- amorphous As15Ge7Ga78: ML-r2SCAN+rVV10 (remark: a learned potential made the glass) volumetric mass density 5.6 g/cm³
- a-Zn–Ge–In–O (22.6 at.% Zn, 13.4 at.% Ge, 5.9 at.% In and 58.2 at.% O): ML-r2SCAN+rVV10 (remark: a learned potential made the glass) volumetric mass density 5.4 g/cm³